Estimates, from a fitted model

Columns: ML-estimated highest phonon frequency [cm⁻¹]; ML-estimated average atomic volume [Å³]
Ho$_{0.99}$Tb$_{0.01}$Ni$_{0.92}$Sb is 193 20.8
SrMnO2 is 529 14.10
PdS$_{0.99}$Se$_{0.01}$ is 400 17.19
LaP0.8As0.2 is 253 27.8
BaFe$_2$Se$_2$Ga is 287 22.3
Hg$_{0.12}$Zn$_{0.88}$Se is 233 23.3
NdCoNiAs3O5 is 721 14.95
NbAg$_3$Se$_4$ is 289 27.5
PrGa$_{0.3}$Fe$_{0.7}$O$_3$ is 679 11.98
Cr2NbN3 is 620 9.22
Fe4O4.85Si0.15 is 639 10.12
PdCl is 324 20.4
Ag$_2$MnGeTe$_4$ is 236 30.2
KCu$_2$Br$_3$ is 198 27.2
Cl3CuNa is 330 22.3
Al$_{0.12}$Ga$_{0.38}$In$_{0.46}$Ge$_{0.04}$As is 352 25.0
FeGeO$_2$ is 645 13.09
SrB$_4$Se$_7$ is 712 20.4
CPt is 999 11.67
TiFeBiBaO6 is 733 13.16
AgFeP is 393 14.28
Rb$_3$PtO$_8$ is 840 16.62
BIO is 1626 24.8
GdB is 541 17.72
Rb$_4$CoPdCl$_8$ is 318 29.0
CsZrNO (Pnma) is 852 20.0
ordered I$_3$KNa (I4/m) is 154 40.9
BiClSe is 227 27.4
K$_2$CdGeS$_4$ is 399 25.1
ReAsBr$_4$ is 328 30.9
Rb$_2$KMnC$_6$N$_6$ is 2119 20.1
K$_{0.9}$Li$_{0.1}$C is 1924 24.7